According to ML-r2SCAN+rVV10 with HSE06 band edges, monolayer GaS on CoSi2(111) (remark: this method failed a lab check) has an electron barrier of 1.58 eV.

According to ML-r2SCAN+rVV10 with HSE06 band edges, the Bi2Se3 monolayer/Sb(01-12) interface (remark: this method failed a lab check) has an electron barrier of -0.73 eV.